Rough figures, taken from calculations and perturbed at random

Calculations on the Sn(Zn)–Sn(Zn) center in ZnO with approximate DFT-HSE06 yield an Eb (Sn(Zn)[1+] + Sn(Zn)[1+] -> (Sn(Zn)-Sn(Zn))[2+], isolated defects minus complex) of 0.59 eV.

Calculations on the Ga(Si)–B(Si) center in α-quartz SiO₂ in P3₂21, #154 with approximate DFT-HSE06 (remark: the host may rearrange around B_Si–Ga_Si(0)) yield an Eb (B(Si)[0] + Ga(Si)[0] -> (B(Si)-Ga(Si))[0], isolated defects minus complex) of 1.02 eV.

Calculations on a B(C) center in zinc-blende SiC with approximate DFT-HSE06 yield an acceptor ionization energy (1-/0) of 0.62 eV.

Calculations on Cr migration by the interstitial mechanism in BN in P63/mmc (hexagonal, charge 0) with approximate DFT-r2SCAN (remark: At the highest saddle the closed shell isn't the lowest electronic state; If the spin changes on the way, to 4 unpaired electrons, the barrier in r2SCAN could be as low as 0.35 eV; If the spin changes on the way, to 4 unpaired electrons, the barrier in HSE06 could be as low as 0.19 eV; If the spin changes on the way, to 2 unpaired electrons, the barrier in r2SCAN in the smaller cell could be as low as 1.31 eV) yield an Em in the (0 0 1) plane of 2.43 eV.